Machine-learning estimates, not calculations

Within ML-estimated r2SCAN, Cu(Al) diffusing via V(Al) in Al (fcc) is found to have a kinetic barrier to long-range diffusion of 0.77 eV.
Within ML-HSE06, substitutional W on the Ge site immediately neighbouring a single As atom replacing Ge in argutite (GeO2) (remark: shallow levels aren't counted) is found to have a ε(+2/+1) above the valence band maximum of 2.62 eV.
A defect pair of a hafnium-on-silicon substitution and a vanadium-on-silicon substitution in 4H-silicon carbide [#186] was studied in ML-estimated HSE06 (remark: shallow levels aren't counted), where its (0/-1) defect level above the top of the valence band equals 2.03 eV.
A nearest-neighbor pair of a W_In substitution and substitutional Nb on the In sublattice in cubic In2O3 was studied in ML-predicted HSE06, where its binding energy (positive if they attract) (between neutral defects) equals -0.79 eV.
Substitutional W on the Hf sublattice next to a Mn_i interstitial in Hf0.5Zr0.5O2 in hafnia's polar orthorhombic form, with Hf and Zr in alternate (001) planes was studied in ML-estimated HSE06 (remark: shallow levels aren't counted), where its energy of the -2/-3 transition above the valence band top equals 4.92 eV.
Within estimated HSE06, the Si-on-Ga substitution with Cl at a site normally held by N as its nearest neighbour in wurtzite GaN [P63mc] is found to have an energy lowering upon pairing, Cl_N(+2) + Si_Ga(+1) → Cl_N–Si_Ga(+3) of -1.36 eV.
Interstitial Fe next to interstitial Li in diamond-cubic Ge [Fd-3m] was studied in surrogate HSE06, where its binding energy (positive if they attract) (Fe_i(+1) + Li_i(+1) → Fe_i–Li_i(+2)) equals -0.11 eV.
Within estimated HSE06, a Be_Sn substitution beside Ba in place of one Sn atom in rutile SnO2 (remark: shallow levels aren't counted) is found to have a -2/-3 charge-state transition energy above the VBM of 2.39 eV.
The Ge_La-Te_O complex in hexagonal La2O3 [P-3m1] was studied in surrogate HSE06, where its stabilization energy of the pair in Ge_La(+1) + Te_O(0) → Ge_La–Te_O(+1) equals 1.66 eV.
Within surrogate HSE06, the interstitial Sr atom [+2] in garnet Y3Al5O12 is found to have a long-range migration barrier of 1.01 eV.
Within surrogate HSE06, a nearest-neighbor pair of a N atom occupying an O site and an In_Zr substitution in monoclinic ZrO2 (remark: shallow levels aren't counted) is found to have a E_C − ε(+4/+3) of 4.2 eV.
Within ML-estimated HSE06, Cd on Sc's site next to Fe on Sc's site in cubic Sc2O3 [Ia-3] (remark: shallow levels aren't counted) is found to have an energy of the -1/-2 transition below the conduction band bottom of 2.17 eV.
Within ML-estimated HSE06, the Al_Si-Li_i pair in β-Si3N4 (remark: shallow levels aren't counted) is found to have a 0/-2 thermodynamic level (from VBM) of 5.25 eV.
Within ML-HSE06, selenium at an arsenic site next to substitutional tantalum on the gallium sublattice in zinc-blende GaAs (remark: shallow levels aren't counted) is found to have a transition level above valence band (+2/+1) of 0.37 eV.
Within ML-HSE06, a complex of Hf replacing a Si atom and Lu in place of one Si atom in low quartz (SiO2) (remark: shallow levels aren't counted) is found to have a location of ε(0/-1) above the valence band edge of 2.4 eV.
Within estimated r2SCAN, interstitial Au atoms carrying total charge +1 in YOF [R-3m] (rhombohedral) is found to have a migration enthalpy of 1.39 eV.